Values estimated by a neural network

| Formula | Symmetry | System | Theory | Remark | Result |
|---|---|---|---|---|---|
| orthorhombic ordered Zn2Ga0.5Al0.5AsSe2 | Pmm2, orthorhombic | - | ML-DD-r2SCANH with spin-orbit coupling | - | predicted energy band gap 2.14 eV |
| SnThS3 | Pnma | Sn and Th on each other's sites, charge: 0 | ML-r2SCAN+rVV10 | - | E_f (close antisite pair) 1.32 eV |
| tetragonal PuAgLiCl6 | P-42m, tetragonal | - | ML-r2SCAN+U | - | predicted energy band gap 0.72 eV |
| a-As27Sb20Se53 | - | - | ML-r2SCAN+rVV10 | a learned potential made the glass | Young's modulus of elasticity 17.5 GPa |
| KFe2Ni | Cmcm | - | ML-DFT (PBEsol) | - | modulus of rigidity (G) 17.4 GPa |
| strontium zirconate/potassium niobate heterojunction, coherently strained to (001)-oriented SrZrO3 | - | - | an ML model of a dielectric-dependent hybrid+SOC | this method failed a lab check | barrier height for electrons going from SrZrO3 to KNbO3 -2.49 eV |
| orthorhombic GaSi3N5 | Pna21, orthorhombic | - | ML-r2SCAN meta-GGA | - | effective mass of holes 2.76 m_0 |
| orthorhombic Ti2Si | Pnma, orthorhombic | single Ti ↔ Si site swap, charge: 0 | ML-r2SCAN meta-GGA | - | E_f (close antisite pair) 2.94 eV |
| rhombohedral CrAuSe2 | R-3m, rhombohedral | - | ML-r2SCAN meta-GGA | - | average lattice thermal conductivity κL at 300 K without isotope scattering (Boltzmann transport equation, r2SCAN) 13.4 W/mK |
| Na2CaV4O12 | P4/nbm | at 300 K | ML-r2SCAN meta-GGA | - | κL (isotopically pure) 1.92 W/mK |
| trigonal titanium diselenide (0001) on a B1 lithium fluoride (100) substrate | - | - | ML-r2SCAN+rVV10 | this method failed a lab check | work of separation W_sep 0.24 J/m^2 |
| silver niobate/Ag0.5K0.5SbO3 heterojunction, coherently strained to (001)-oriented CaTiO3 | - | - | an ML model of a dielectric-dependent hybrid+SOC | this method failed a lab check | barrier height for holes going from AgNbO3 to K0.5Ag0.5SbO3 0.53 eV |
| largely disordered Hf3Cr/amorphous zirconia | - | - | ML-r2SCAN meta-GGA | a learned potential made the glass | unrelaxed W_sep 4.68 J/m^2 |
| tungsten disilicide (110) contact to ML α-In2Se3 (octahedral indium down) | - | - | ML-r2SCAN+rVV10 with HSE06 band edges | this method failed a lab check | n-type SBH -0.48 eV |
| a-Al0.83Zr0.17O1.585 | - | - | ML-r2SCAN+rVV10 | a learned potential made the glass | mass density ρm 3.67 g/cm3 |
| NaLi3Ru4O12 | Im-3 | neutral O vacancy, O-rich | ML-r2SCAN meta-GGA | - | E_f 2.81 eV |
| P-3m1 HfS2(0001) on P21/c Ag2SiS3(001) | - | - | ML-r2SCAN+rVV10 | this method failed a lab check | work of separation W_sep 0.28 J/m^2 |
| cubic Bi3GdO6 | Ia-3, cubic | - | ML-r2SCAN and r2SCAN+rVV10 | - | ε_inf 5.25 |
| Sr2Si | Pnma | (001) surface, from the bulk band edges | ML-HSE06 hybrid DFT | - | ionization potential (IP) 2.52 eV |
| lead(111) contact to ML arsenene | - | - | ML-r2SCAN+rVV10 | - | unrelaxed work of adhesion 0.41 J/m^2 |
| orthorhombic Ni9Zn4Se3 | Cmmm, orthorhombic | - | ML-r2SCAN meta-GGA | - | modulus of rigidity (G) 37.0 GPa |
| hexagonal InLu3 | P63/mmc, hexagonal | - | ML-r2SCAN, quasi-harmonic to first order | - | average linear CTE at 300 K (r2SCAN) 11.9 ppm/K |
| amorphous Ti0.8Dy0.2O1.9 on GaN | - | - | ML-r2SCAN with hybrid band edges | a learned potential made the glass; this method failed a lab check; 4f levels left out | conduction-band offset ΔEc (Ti0.8Dy0.2O1.9 relative to GaN) 0.73 eV |
| nickel disilicide (111) contact to ML h-BN | - | - | ML-r2SCAN+rVV10 with HSE06 band edges | this method failed a lab check | n-type SBH 3.20 eV |
| crystalline Hf3TcC4 on amorphous HfSiO4 with 7 O/nm² between them | - | - | ML-r2SCAN meta-GGA | a learned potential made the glass; this method failed a lab check | effective workfunction Φ_eff 4.19 eV |
| monoclinic MnNa2F5 | P21/c, monoclinic | - | ML-r2SCAN+U | - | CBM effective mass 23.8 m_0 |
| monoclinic Au9Ni10In3Y2 | P2/m, monoclinic | - | ML-r2SCAN meta-GGA | - | modulus of rigidity (G) 43.7 GPa |
| rhombohedral AgYSe4 | R3m, rhombohedral | - | ML-DFT (PBEsol) | - | formation energy -0.71 eV atom⁻¹ |
| a-Ge0.94Sc0.06OxNy (N/(N+O) = 0.32) | - | - | an ML model of a learned potential | - | ρ_mass 3.84 g/cm3 |
| tetragonal Pt5Ta2Si | I4/mmm, tetragonal | - | ML-r2SCAN meta-GGA | - | predicted energy band gap 0.00 eV |
| tetragonal TaGaPtO6 | P42nm, tetragonal | - | ML-r2SCAN meta-GGA | - | formation energy -1.97 eV atom⁻¹ |
| tetragonal PbZnCu2S4 | I-4, tetragonal | Cu diffusion via vacancies, ion charge: 1, path: the easiest | ML-r2SCAN on a learned potential's paths | - | activation barrier for hopping 1.01 eV |